Estimates, from a fitted model

# ML-estimated characteristic Debye temperature [K]
ZrTiHf [Im-3m, no. 229]: 207
Rh3Mo7: 384
LuCu4Pt: 272
Pd4AgPr: 271
Tb2ZrS5: 319
Pd5CdSb: 252
RuCsO4: 155
FeTi2S: 475
Pd3Ga: 304
SiV2P: 610
Fe0.9Cu0.1: 413
FePdGe2: 318
YbB2C: 457
Ti3Al0.73Ga0.27: 469
Si3As3H2 [I4/mcm, no. 140]: 269
Au0.76Pt0.24La2: 150
Ir2In2Eu: 192
La9Nd4AlO21: 379
thulium(III) telluride: 190
Sr2TeO5: 422
LiK4NO4S: 293
CaIn2Pd0.15Cu1.85: 239
Au2FePr: 173
AuPt [Pm-3m]: 204